A fitted model's guesses (not simulated directly):

| formula | functional | remark | electron barrier [eV] |
|---|---|---|---|
| Ta5Sb4 on 4H-SiC(0001) | ML-r2SCAN with HSE06 band edges | this method failed a lab check | 0.99 |
| Mo2C deposited on O-terminated diamond(111) | ML-r2SCAN with HSE06 band edges | this method failed a lab check | 3.55 |
| PtSn deposited on O-terminated diamond(001) | ML-r2SCAN with HSE06 band edges | this method failed a lab check | 3.05 |
| Hf5Ga3 deposited on diamond(001) | ML-r2SCAN with HSE06 band edges | this method failed a lab check | 3.96 |
| TiSi2 deposited on ZnO(000-1) | ML-r2SCAN with HSE06 band edges | this method failed a lab check | 0.28 |
| Ca2N deposited on AlSb(110) | ML-r2SCAN with HSE06 band edges | this method failed a lab check | 0.94 |
| Ni3Sn4 deposited on AlN(0001) | ML-r2SCAN with HSE06 band edges | this method failed a lab check | 2.47 |
| HfIr3 deposited on AlGaN2(0001) | ML-r2SCAN with HSE06 band edges | this method failed a lab check | 1.91 |
| Er5Si3 deposited on GaN(10-10) | ML-r2SCAN with HSE06 band edges | this method failed a lab check; 4f levels left out | 0.76 |
| Er2Pt deposited on Ge(111) | ML-r2SCAN with HSE06 band edges | this method failed a lab check; 4f levels left out | 0.37 |
| TiAl deposited on diamond(001) | ML-r2SCAN with HSE06 band edges | this method failed a lab check | 3.77 |
| NbPt2 deposited on Ge(110) | ML-r2SCAN with HSE06 band edges | this method failed a lab check | 0.60 |
| PtGe on 6H-SiC(0001) | ML-r2SCAN with HSE06 band edges | this method failed a lab check | 1.55 |
| NiP on H-terminated diamond(110) | ML-r2SCAN with HSE06 band edges | this method failed a lab check | 4.91 |
| ZrCr2 on Ga2AsSb(001) | ML-r2SCAN with HSE06 band edges | this method failed a lab check | 0.09 |
| RhSb deposited on GaSb(001) | ML-r2SCAN with HSE06 band edges | this method failed a lab check | 0.44 |